Formula & Symmetry & Method & Average volume per atom [A^3/atom] \\
\hline
trigonal Ni4Co2Al6Pa3Th3 & P-3m1, No. 164 & ML-r²SCAN & 18.7 \\